Machine-learning estimates, not calculations

We ran estimated hybrid DFT (HSE06) on vacancy-mediated phosphorus diffusion on the oxygen sublattice in bixbyite Y2O3 (q = +1) and found that its migration barrier is 2.16 eV.
When diffusion of interstitial copper in wurtzite BeO (q = +2) is calculated with ML-predicted hybrid DFT (HSE06), the migration barrier is 0.92 eV.